amorphous Hf73Al22Zn5 oxide; ML-r2SCAN with HSE06's shift (remark: a learned potential made the glass; this method failed a lab check); predicted Tauc band gap: 5.5 eV
glassy Ga–Ge–Si (35 at.% Ga, 31 at.% Ge and 34 at.% Si); ML-r2SCAN with HSE06's shift (remark: a learned potential made the glass; this method failed a lab check); predicted Tauc band gap: 0.9 eV